Machine-learning estimates, not calculations

baddeleyite-type hafnium(IV) oxide, nearest-neighbor Lu_{Hf}–N_{i} pair | estimated hybrid DFT (HSE06) (remark: shallow levels aren't counted) | (0/+) level relative to the valence band maximum: 2.24 eV
bixbyite In2O3 in Ia-3, Si on In's site next to Ti on In's site | ML-estimated hybrid DFT (HSE06) | binding energy for Si_{In}[+] + Ti_{In}[+] ⇌ (Si_{In}–Ti_{In})[2+] (energy released on pairing): -0.03 eV
2H-WS2 in P63/mmc, vacancy of S next to interstitial Li | ML-predicted hybrid DFT (HSE06) (remark: shallow levels aren't counted) | (0/+) level's depth below the conduction band minimum: 1.05 eV
β-Ga2O3 in C2/m, interstitial Co next to interstitial Mn | ML-estimated hybrid DFT (HSE06) (remark: shallow levels aren't counted) | (+/2+) level relative to the valence band maximum: 3.24 eV
zirconium(IV) oxide in P4_2/nmc, Au interstitial migration, tetragonal, 1- charge state | ML-estimated DFT (r2SCAN) | migration barrier: 1.37 eV
scandium sesquioxide in Ia-3, Ca interstitial migration, bixbyite, 2+ charge state | ML-estimated DFT (r2SCAN) | migration barrier: 1.83 eV
alpha-aluminum(III) oxide, nearest-neighbor Cl_{i}–O_{i} pair | estimated hybrid DFT (HSE06) (remark: shallow levels aren't counted) | (0/+) level relative to the valence band maximum: 3.11 eV
hexagonal lanthanum sesquioxide in P-3m1, nearest-neighbor Sc_{La}–Te_{O} pair | ML-predicted hybrid DFT (HSE06) (remark: shallow levels aren't counted) | (6+/8+) level relative to the valence band maximum: 0.35 eV
lanthanum aluminium oxide in R-3c, Au interstitial migration, rhombohedral, 1+ charge state | surrogate hybrid DFT (HSE06) | migration barrier: 1.14 eV
rutile GeO2 in P42/mnm, La on Ge's site next to interstitial H | ML-predicted hybrid DFT (HSE06) | binding energy for neutral pair from neutral constituents (energy released on pairing): 3.73 eV
cuprite red copper oxide, nearest-neighbor Co_{i}–O_{i} pair | ML-predicted hybrid DFT (HSE06) | binding energy for neutral pair from neutral constituents (energy released on pairing): 1.73 eV
zinc monoxide, nearest-neighbor C_{O}–Fe_{i} pair | ML-predicted hybrid DFT (HSE06) | binding energy for neutral pair from neutral constituents (energy released on pairing): 2.06 eV
4H-carborundum, nearest-neighbor F_{C}–Te_{Si} pair | surrogate hybrid DFT (HSE06) (remark: shallow levels aren't counted) | (-/0) level relative to the valence band maximum: 2.9 eV
elemental silicon, nearest-neighbor Pd_{Si}–Mn_{i} pair | estimated hybrid DFT (HSE06) (remark: shallow levels aren't counted) | (+/2+) level relative to the valence band maximum: 0.04 eV
cubic BAs in F-43m, Cd on B's site next to Ga on B's site | ML-estimated hybrid DFT (HSE06) (remark: shallow levels aren't counted) | (-/0) level relative to the valence band maximum: 0.56 eV
gallium mononitride, defect pair of a Mo dopant on a Ga site and vanadium in an interstitial position | estimated hybrid DFT (HSE06) | binding energy for Mo_{Ga}[2+] + vanadium_{i}[2+] ⇌ (Mo_{Ga}–vanadium_{i})[4+] (energy released on pairing): -1.21 eV